Rough figures, taken from calculations and perturbed at random

{"formula": "α-GaN", "case": "Li replacing a Ga atom next to Sn at a Ga site", "xc": "approximate HSE06", "complex binding energy, Li_Ga(-2) + Sn_Ga(+1) → Li_Ga–Sn_Ga(-1) [eV]": 0.77}
{"formula": "HfSiO4", "sg": "I41/amd", "case": "La_Hf-H_i complex", "xc": "approximate HSE06", "binding energy when E_F lies at mid-gap [eV]": 0.66}